Q: What does ML-r²SCAN give for amorphous Sb81Ta13La6 oxynitride with 39% N (remark: a learned potential made the glass)?
A: The energy of formation (E_form) is -1.3 eV atom⁻¹.

Q: What does ML-r²SCAN+rVV10 give for amorphous Si62K28Na10 oxide (remark: a learned potential made the glass)?
A: The formation energy relative to the pure elements is -2.8 eV atom⁻¹.

Task: estimate the ML-HSE06 result for rhombohedral SrHfBi2 (space group R-3m).
Answer: estimated band gap 0.0 eV

Q: What does ML-r²SCAN give for a-Ga0.46Zr0.27Ti0.27O1.77 (remark: a learned potential made the glass)?
A: The DC dielectric constant is 18.